Machine-learning estimates, not calculations

When CuZn(110) on Ti2N(110) (anti-rutile structure) is calculated with ML-r2SCAN+rVV10 (remark: this method has passed no lab check, and failed one on pairs that react), the work of separation is 2.89 J/m². When the BaNiO3(11-20)/MgSb2O6(001) interface is calculated with ML-r2SCAN+rVV10, the work of separation is 1.79 J/m². We ran ML-r2SCAN+rVV10 on the TaSe3(10-1)/Ir2Si(001) interface and found that its work of separation is 1.04 J/m². We ran ML-r2SCAN+rVV10 on the Al(100)/Pt3Si(110) interface and found that its work of separation is 3.84 J/m². We ran ML-r2SCAN+rVV10 on the TmTl(100)/rhombohedral Al2O3(11-23) interface (remark: this method failed a lab check: work of separation) and found that its work of separation is 2.61 J/m². When the Cu(111)/Sr3As4(010) interface is calculated with ML-r2SCAN+rVV10 (remark: this method failed a lab check: work of separation), the work of separation is 1.26 J/m². We ran ML-r2SCAN+rVV10 on P4/nmm PrOCl(001) on F-43m LuNiSb(100) and found that its work of separation is 0.54 J/m². When R-3 ZnSnF6(01-12) on Fm-3m ZrO2(110) is calculated with ML-r2SCAN+rVV10, the work of separation is 0.87 J/m².